monoclinic NaScHf2S6 [P21] | ML-r2SCAN meta-GGA | mean lattice thermal conductivity with one isotope of each element at 300 K by the Boltzmann equation in r2SCAN 2.32 W/(m K)
Y2IrZn [P21/m] | ML-r2SCAN meta-GGA | energy of formation -0.70 eV/atom
orthorhombic Al8Zn13Bi6S34 [Pnma] | ML-r2SCAN meta-GGA | bulk modulus 45.9 GPa
hexagonal LiWS2 [P63/mmc] | ML-r2SCAN+rVV10 (remark: without LO-TO splitting) | top optical phonon 440 cm-1
SiS2(100) [Ibam]/GaAs(110) [F-43m] interface | ML-r2SCAN+rVV10 (remark: this method failed a lab check) | work of separation 0.17 J/m²
orthorhombic CaZn2Al4 [Cmmm], V(Al)^{0}, Al-rich conditions | ML-r2SCAN meta-GGA | defect formation energy 0.61 eV
YScO3(110) [Pnma]/CaWO4(001) [I41/a] heterointerface | ML-r2SCAN+rVV10 with HSE06 band edges | valence offset (film less substrate) 1.41 eV
Cs2NaMnF6 [C2/m] | ML-r2SCAN+U | hole mass 16.8 m_e
I23 Bi12GeO20(110) on Pnma SnS(100) | ML-r2SCAN+rVV10 with HSE06 band edges | valence offset (film less substrate) -1.93 eV
monolayer GaTe on WSi2(110) | ML-r2SCAN+rVV10 | unrelaxed work of separation 0.87 J/m²
rhombohedral In2MgHfO6 [R3] | ML-HSE06 hybrid DFT | static permittivity 13.6
Lu3In/Al2O3 | ML-r2SCAN meta-GGA (remark: a learned potential made the glass) | unrelaxed work of separation 3.47 J/m²